Machine-learning estimates, not calculations

| crystal | space group | system | theory | result |
|---|---|---|---|---|
| 4H-SiC | - | complex of a Ba_Si substitution and C at a Si site | surrogate HSE06 | pair binding energy at total charge 0 1.4 eV |
| anatase (TiO2) | - | Hf at a site normally held by Ti paired with Zn substituting for Ti at nearest-neighbour distance | ML-HSE06 | binding energy of the +1 complex 0.12 eV |
| zircon, ZrSiO4 | - | complex of the V_Si defect and Zn on the Si sublattice at nearest-neighbour separation | surrogate HSE06 | defect-pair binding energy for Zn_Si(+1) + v_Si(0) → Zn_Si–v_Si(+1) 1.37 eV |
| monoclinic ZrO2 | - | K at an interstitial site and Ge on the Zr sublattice side by side | ML-HSE06 | binding energy when E_F lies at the conduction band's bottom 0.7 eV |
| α-Al2O3 | R-3c | single S atom replacing O as a nearest neighbour of the Cu_i defect | ML-predicted HSE06 | equilibrium binding energy at mid-gap 0.58 eV |
| diamond (C) | - | Ga_C-V_C complex | ML-estimated HSE06 | pair binding energy for a Fermi level at mid-gap 6.68 eV |
| HfO2 | Pca21 | nearest-neighbor pair of a Si atom occupying an O site and Mg on the Hf site | estimated HSE06 | binding energy of the -4 complex -0.61 eV |
| rutile SnO2 | - | C on O's site next to Ca on Sn's site | surrogate HSE06 | binding energy of the pair in charge state +2 4.31 eV |
| HfSiO4 | I41/amd | nearest-neighbor pair of magnesium at a silicon site and substitutional boron on the silicon sublattice | ML-predicted HSE06 | Fermi-level-dependent binding energy at the conduction band's bottom -0.52 eV |
| monoclinic Ga2O3 | - | interstitial Li next to an extra, interstitial Mn atom | ML-estimated HSE06 | charge-neutral pair binding energy 0.17 eV |
| HfZrO4 | Pc | In on Hf's site next to Li on Hf's site, an ordered alloy | ML-predicted HSE06 | energy gain upon In_Hf(0) + Li_Hf(0) → In_Hf–Li_Hf(0) 1.06 eV |
| bixbyite Sc2O3 | - | complex of an extra, interstitial C atom and a Ni interstitial | surrogate HSE06 | binding energy (positive if they attract) (C_i(-2) + Ni_i(0) → C_i–Ni_i(-2)) 1.03 eV |
| bixbyite In2O3 | - | interstitial Co atom with the Mo_In substitutional defect as its nearest neighbour | estimated HSE06 | binding energy (positive if they attract) (between neutral defects) -0.09 eV |
| B1 MgO | - | Ni at a Mg site beside a Na atom occupying a Mg site | surrogate HSE06 | neutral binding energy 1.61 eV |
| wurtzite AlN | P63mc | Sc on Al's site next to interstitial Fe | ML-HSE06 | binding energy (positive if they attract) (Sc_Al(0) + Fe_i(0) → Sc_Al–Fe_i(0)) 0.44 eV |
| InGaZnO4 | P2/m | 1NN complex of O on the Ga sublattice with Zn occupying one Ga site, an ordered alloy | ML-HSE06 | binding energy (positive if they attract) (O_Ga(-1) + Zn_Ga(-1) → O_Ga–Zn_Ga(-2)) -0.08 eV |